Estimates, from a fitted model

Columns: ML-estimated formation enthalpy [eV per atom]; ML-estimated thermal conductivity k [W/m·K]
LiAsI3Cl is -0.70, 0.459
C12N is 0.06, 67
Pr4Se2Cl2O3 is -3.17, 2.05
BaRbPO4 is -3.00, 1.54
Rb4HgBr6 is -1.64, 0.450
cubic LiPt3 (Pm-3m, #221) is -0.36, 56
PbNCl is -0.34, 1.21
SrCe0.92Y0.08O2.975 is -3.53, 3.19
Si5Bi3 is 0.10, 6.0
Er4FeCo is -0.18, 1.11
hexagonal iron trialuminide (FeAl3) (P63/mmc, #194) is -0.27, 7.2
Li2TiSeO6 is -2.07, 2.82
Mn3Ni2O8 is -1.73, 5.3
Ga2Sn3S6 is -0.64, 1.18
rhodium tribromide (RhBr3) is -0.59, 1.96
CaMg3Al6H26 is -0.13, 4.69